Ta2RuB2 (P4/mbm) by ML-r2SCAN -> largest spin moment within a sphere 0.38 μB
Fe3O5F (Pc) by ML-r2SCAN+U -> minimum lattice thermal conductivity 1.82 W/(m K)
Bi2LuCrO6 (R3) by ML-r2SCAN+U -> zero point energy 55.3 meV/atom
paulmooreite (Pb$_{2}$As$_{2}$O$_{5}$) by ML-r2SCAN -> universal anisotropy index 1.52
LaScO$_{3}$ (Pnma) by ML-r2SCAN -> electron mass (along c) 1.65 m_e
KBa$_{9}$La$_{5}$Bi$_{2}$Te$_{14}$ (F-43m) by ML-r2SCAN -> electron polaron binding 27 meV
Al$_{3}$CuGeS$_{7}$ (P6$_{3}$), copper vacancy (V$_\text{Cu}$) by ML-r2SCAN with HSE06 band edges (remark: further charges may be stable) -> transition level below conduction band (0/-1) 2.45 eV
La$_{4}$Ag$_{3}$Si (R-3m) by ML-r2SCAN -> interband ε2 (0.5 eV) 59
ScAu$_{2}$Zn$_{2}$ (P2$_{1}$/m) by ML-r2SCAN -> cohesive energy with spin-orbit coupling 3.32 eV/atom
Ca$_{3}$Y$_{9}$NiS$_{14}$ (P6$_{3}$/m) by ML-r2SCAN+rVV10 -> interband ε2 (5 eV) 5.99
MnTi2TaC5 (C2/m) by ML-HSE06 -> magnetisation 0.015 T
Y$_{5}$Sn$_{3}$S (R32) by ML-r2SCAN -> Debye temperature 304 K
Pt$_{8}$Zn$_{2}$As (P4/mmm) by ML-r2SCAN -> interband ε2 (0.5 eV) 57
Y2ZrIr2In3 (Amm2) by ML-r2SCAN -> interband ε2 (1 eV) 41.2
Sr$_{2}$Ga$_{5}$Sn (Cmcm) by ML-r2SCAN -> permittivity at 633 nm (ε2) 27.1
Y$_{3}$Ag$_{7}$Al$_{2}$ (R-3m) by ML-r2SCAN -> interband ε2 (2 eV) 8.9